Estimates, from a fitted model

Columns: ML-estimated band gap [electron volts]; ML-estimated energy of formation [eV/atom]; ML-estimated volume per atom [Å³]; ML-estimated polycrystalline shear modulus [GPa]; ML-estimated melting temperature T_m [K]
In1.01Ag1.1Se1.9: 1.22, -0.45, 27, 13.7, 1161
Pb2Ti3.6Cr0.4O9F2: 2.91, -2.8, 12.5, 51, 1524
Al0.97Ga0.03C2H6TeBr3 (Pbcm): 2.98, -0.44, 18.0, 4.83, 431
Li0.1Ag0.9InS2: 1.95, -0.56, 23, 16.5, 1195
Cs4In0.6BiAs2.4Se7: 1.28, -0.79, 35, 9.1, 896
CdSe0.95Te0.05: 1.67, -0.71, 28, 15.6, 1451
K2Nd2Ti3SO9: 2.69, -3.2, 14.4, 55, 1655
K2Al3AgSe6: 2.76, -1.2, 27, 12.4, 1105
LaZn0.3Mg0.7AgP2 (P-3m1): 0.95, -0.9, 22, 39.8, 1490
EuCu2GeO4: 2.13, -1.9, 13.5, 37.1, 1409
TlCo2O2: 1.37, -0.9, 14.2, 29.4, 1281
Sr5In4Te4S7 (Imm2): 2.13, -1.5, 29, 17.4, 1234
Ag0.05Cu0.95Fe2S3: 0.57, -0.51, 18.9, 22.6, 1232
Cs2AgBiBr0.84I5.16: 1.97, -1.0, 42, 8.0, 798
KCdNdH2OCl6: 4.97, -1.9, 22, 11.1, 716
Sc2NiSe4: 0.75, -1.4, 21, 31.5, 1487
Na2Sn0.98Si0.02O3: 4.10, -2.0, 12.2, 50, 1572
LiY(BrO3)4: 5.23, -0.67, 14.9, 17.9, 650
Fe(IO3)2: 2.31, -0.69, 14.5, 22.7, 821
Sn0.84Ge0.16Se2: 1.59, -0.40, 28, 12.3, 893
BeZn3S4: 4.11, -1.1, 18.3, 38.9, 1749
Ba2Cd0.95Hg0.05Te3 (Pnma): 1.99, -1.5, 37, 16.7, 1410
Ca2Pb2DyAg3O8: 1.99, -1.8, 15.0, 36.8, 1366
Tl2SbGa0.95In0.05Se4: 1.42, -0.45, 28, 10.9, 829